Within ML-r2SCAN+rVV10, amorphous 55HfO2–33ZrO2–12SiO2 (mol%) (remark: a learned potential made the glass) is found to have a density of 7.32 g/cm³.
KBaAs12P21O (-111) (P1) was studied in ML-r2SCAN+rVV10, where its surface energy equals 0.32 J/m2.
Within ML-r²SCAN, FrAgH2 (Fd-3m) is found to have a hole mass of 1.19 m_e.
the Al (110)–single-layer GeS interface was studied in ML-r2SCAN+rVV10 with HSE06 band edges (remark: this method failed a lab check), where its electron barrier equals 0.88 eV.
Mg on Y's site in Y3CuGeSe7 (P63) was studied in ML-HSE (remark: further charges may be stable), where its transition level above valence band (0/-1) equals 0.32 eV.
the β-(AlxGa1−x)2O3 (x = 0.625)/β-Al1.25In0.5Ga0.25O3 heterojunction on a (010) β-Al1.25In0.25Ga0.5O3 substrate was studied in an ML model of a dielectric-dependent hybrid + SOC (remark: this method failed a lab check), where its electron barrier from the first layer into the second equals -0.98 eV.
Within ML-r²SCAN, Zn5In2Se8 (I-4m2) is found to have an electron effective mass of 0.145 m_e.
Ba3Sn3N4 (I4mm) was studied in ML-r²SCAN, where its formation energy equals -0.46 eV/atom.